Estimates for ideal, clean interfaces

compound	theory	remark	result
cubic BeS(110) deposited on tetragonal SnO2(101)	estimated r²SCAN+rVV10	-	work per unit area to separate the interface into two free surfaces 2.03 J m⁻²
fcc Pt(110) deposited on cubic SrTl(110)	estimated r²SCAN+rVV10	-	work per unit area to separate the interface into two free surfaces 3.52 J m⁻²
tetragonal CoPt(101) deposited on orthorhombic BeSiN2(100)	estimated r²SCAN+rVV10	this method failed a lab check: work of separation	work per unit area to separate the interface into two free surfaces 2.67 J m⁻²
fcc Al(111) deposited on cubic Mo3Ga(110)	estimated r²SCAN+rVV10	-	work per unit area to separate the interface into two free surfaces 4.64 J m⁻²
Pm-3m Ni3Si(110) on I4/mmm Pt2Si(101)	estimated r²SCAN+rVV10	-	work per unit area to separate the interface into two free surfaces 4.17 J m⁻²
tetragonal Co2B(101) deposited on trigonal BaMg2Bi2(10-11)	estimated r²SCAN+rVV10	this method failed a lab check: work of separation	work per unit area to separate the interface into two free surfaces 1.48 J m⁻²
NaTl-type LiGa(111) deposited on pyrite-type RuTe2(111)	estimated r²SCAN+rVV10	this method failed a lab check: work of separation	work per unit area to separate the interface into two free surfaces 1.63 J m⁻²
F-43m CdSe(111)A on R-3 MgTiO3(0001)	estimated r²SCAN+rVV10	-	work per unit area to separate the interface into two free surfaces 0.59 J m⁻²
α-B6O(10-11) deposited on chalcopyrite CaGeN2(101)	estimated r²SCAN+rVV10	-	work per unit area to separate the interface into two free surfaces 2.62 J m⁻²
Cmcm YGe(001) on P63/mcm Zr5Si3(10-10)	estimated r²SCAN+rVV10	-	work per unit area to separate the interface into two free surfaces 2.69 J m⁻²
Al3Sc(111) in contact with LaInO3(001)	estimated r²SCAN+rVV10	this method failed a lab check: a work of adhesion's change between two substrates	reversible work per unit area to separate the interface into two free surfaces 2.16 J m⁻²
fcc Au(100) deposited on chalcopyrite MgGeP2(100)	estimated r²SCAN+rVV10	this method failed a lab check: work of separation	work per unit area to separate the interface into two free surfaces 1.75 J m⁻²
fcc Ac(100) deposited on orthorhombic Ru5Si3(010)	estimated r²SCAN+rVV10	-	work per unit area to separate the interface into two free surfaces 3.34 J m⁻²
rutile IrO2(100) deposited on fluorite-type NiSi2(110)	estimated r²SCAN+rVV10	-	work per unit area to separate the interface into two free surfaces 3.14 J m⁻²
orthorhombic MgTi2O5(001) deposited on monoclinic HfO2(10-1)	estimated r²SCAN+rVV10	-	work per unit area to separate the interface into two free surfaces 1.68 J m⁻²
In(101) on B-ended ScB2(0001) (aluminium diboride structure)	estimated r²SCAN+rVV10	this method has passed no lab check, and failed one on pairs that react	reversible work per unit area to separate the interface into two free surfaces 2.41 J m⁻²